Neural-network predictions for real and hypothetical materials (not calculations).

1. rhombohedral Ba4N2ICl [R-3m, No. 166]: ML-r²SCAN+rVV10 hole mass (in the ab plane) 1.70 m_e
2. orthorhombic K2LaB7PbO15 [Pca21, No. 29]: ML-HSE estimated least direct gap with spin-orbit coupling 4.04 eV